Estimated by a model fitted to DFT

BeO [P6_3mc], interstitial bromine (Br_i) diffusion, wurtzite, 1- charge state
functional: ML-predicted r²SCAN
migration barrier: 1.88 eV

ZrO2 [P42/nmc], Ag migration by the interstitial mechanism, tetragonal, charge +2
functional: surrogate r²SCAN
migration barrier: 1.86 eV

In2O3 [Ia-3], Pt migration by the interstitial mechanism, bixbyite, charge +4
functional: ML-predicted r²SCAN
migration barrier: 1.89 eV

TiC [Fm-3m], diffusion of titanium-site niobium via titanium vacancies, rock-salt
functional: ML-r²SCAN
migration barrier: 5.33 eV

AlAs, interstitial germanium (Ge_i) diffusion, neutral charge state
functional: surrogate r²SCAN
migration barrier: 0.94 eV

AlN, interstitial iodine (I_i) diffusion, 1- charge state
functional: ML-estimated r²SCAN
migration barrier: 1.29 eV

CdTe [F-43m], Ru migration by the interstitial mechanism, zinc-blende, charge +3
functional: ML-HSE06
migration barrier: 1.03 eV

ZnTe, diffusion of zinc-site manganese via zinc vacancies, 2- charge state
functional: estimated r²SCAN
migration barrier: 1.27 eV

GaSb [F-43m], Ag migration by the vacancy mechanism, zinc-blende, on Ga's site, paired with a vacancy of Ga, charge -1
functional: estimated HSE06
migration barrier: 1.7 eV

InP, diffusion of indium-site tungsten via indium vacancies, 2- charge state
functional: surrogate r²SCAN
migration barrier: 2.05 eV

La2O3 [P-3m1], diffusion of lanthanum-site sodium via lanthanum vacancies, hexagonal, 5- charge state
functional: ML-predicted r²SCAN
migration barrier: 1.65 eV

ZrSiO4 [I41/amd], Sn migration by the interstitial mechanism, zircon-type, charge 0
functional: ML-predicted r²SCAN
migration barrier: 0.4 eV